| crystal | space group | system | functional | remark | result |
|---|---|---|---|---|---|
| orthorhombic FO3Ti2 | No. 58 | - | ML-r2SCAN+U | - | estimated electronic band gap 0.31 eV |
| Nb(110) on Al2SiO5(001) (andalusite structure) | - | - | ML-r2SCAN+rVV10 with HSE06 band edges | - | electron barrier height 2.96 eV |
| orthorhombic K2WO4 (potassium orthotungstate) | No. 62 | (101) surface plane | ML-r2SCAN+rVV10 | - | ionization potential 5.86 eV |
| tetragonal OTeZn2 | No. 122 | O vacancy migration, ion charge: -2, path: the easiest | ML-r2SCAN on a learned potential's paths | - | barrier height for migration 1.58 eV |
| monoclinic Mg2P2O7 (dimagnesium diphosphate) | No. 14 | (012) surface plane, from the bulk band edges | ML-DFT (r2SCAN) | - | ionization potential 8.17 eV |
| hexagonal Zr3Al3C5(0001) grown on rhombohedral Al2O3(0001) | - | - | ML-r2SCAN+rVV10 | this method failed a lab check | ideal work of separation 1.97 J m-2 |
| cubic TiIr3(110) deposited on rhombohedral TiNb3O6(10-11) | - | - | ML-r2SCAN+rVV10 with HSE06 band edges | this method failed a lab check | electron barrier height 0.60 eV |
| monoclinic AuBiSb | No. 5 | - | ML-DFT (r2SCAN) | - | electron-phonon resistivity at 300 K 42.8 μΩ-cm |
| Ba3Sm2O6 | R-3c | Sm on Ba's site | ML-r2SCAN with HSE06 band edges | further charges may be stable; 4f levels left out | (+/0) CTL above the VBM 4.34 eV |
| hexagonal Al12Ca3Os4 | No. 194 | - | ML-DFT (r2SCAN) | - | bulk modulus 121 GPa |
| Pd3B on diamond(111) | - | - | ML-DFT (r2SCAN) | - | areal energy density of the interface 3.74 J m-2 |
| amorphous Cr96Na4 oxide | - | - | ML-r2SCAN+rVV10 | a learned potential made the glass | formation energy E_f -2.00 eV atom⁻¹ |
| tetragonal MnRu3 | No. 129 | (001) surface plane | ML-DFT (r2SCAN) | - | E_vac − E_F 4.18 eV |
| monoclinic CoCuF6Zn | No. 15 | - | ML-r2SCAN+U | - | electron effective mass 8.9 m0 |
| cubic Zn (zinc metal) | No. 225 | Cu in dilute solid solution | ML-DFT (r2SCAN) | - | heat of solution with respect to the pure elemental solute 0.06 eV |
| Tl in Cu at 400 K | - | - | ML-DFT (r2SCAN) | - | GB segregation free energy -0.77 eV |
| K0.5Na0.5TaO3/K0.5Ag0.5SbO3 heterostructure, coherently strained to (001)-oriented K0.5Ag0.5Ta0.25Nb0.75O3 | - | - | an ML model of a dielectric-dependent hybrid + SOC | this method failed a lab check | CBO (second layer − the first layer) -2.22 eV |
| monoclinic C6H4N10Se2Zn | No. 15 | - | ML-r2SCAN+rVV10 | - | hole eff. mass 7.5 m0 |
| Pb3W2O9 | R-3c | - | ML-DFT (r2SCAN) | - | high-frequency dielectric constant 5.46 |
| cubic FePtSn | No. 216 | (311) surface plane | ML-RPBE | - | RPBE adsorption energy of OH -0.35 eV |
| triclinic Ga4Mo2Ni4O13 | No. 1 | - | ML-r2SCAN+U and HSE06 | - | ε(0) 11.6 |
| cubic GaMg2Rh | No. 225 | (211) surface plane | ML-r2SCAN+rVV10 | - | E_vac − E_F 3.81 eV |
| monoclinic Cl5PuSr | No. 15 | - | ML-DFT (r2SCAN) | - | electron effective mass 18.4 m0 |
| cubic Ge5Hf3V6 | No. 198 | - | ML-PBEsol + SOC | - | electron-phonon resistivity at 300 K 138 μΩ-cm |